Surrogate-model predictions

[surrogate r²SCAN] wurtzite zinc monoxide (#186), As_i diffusion, q = -1: migration barrier = 1.07 eV
[ML-predicted HSE] zinc blende gallium(III) antimonide (#216), substitutional Zn impurity at the Ga site neighboring a vanadium interstitial: binding energy (positive if they attract) (between neutral defects) = 1.03 eV
[ML-HSE] ZB gallium monoarsenide, substitutional Hf impurity at the Ga site neighboring a Ga-site vacancy (Hf_Ga–V_Ga) (remark: shallow levels aren't counted): transition level above valence band (0/-1) = 0.21 eV
[ML-estimated HSE] hafnium zirconate (#7), substitutional C impurity at the Hf site neighboring a substitutional W impurity at the Hf site (C_Hf–W_Hf), alloy with ordered site occupancy (remark: shallow levels aren't counted): transition level below conduction band (-1/-2) = 1.34 eV